ML estimates for known or invented materials (not calculations).

ML-DFT (r2SCAN) run on Rb₄V₂O₇ in Pnma, No. 62 finished: me* = 9.8 m₀
ML-r2SCAN+rVV10 run on Be₂P₂S₆ in Pmn2₁, No. 31 finished: me* = 0.84 m₀
ML-DFT (r2SCAN) run on Ni₄Zr₃TiO₁₂ in Cm, No. 8 finished: me* = 7.2 m₀
ML-r2SCAN+rVV10 run on KCaYBr₆ in P3̄1c, No. 163 finished: me* = 6.4 m₀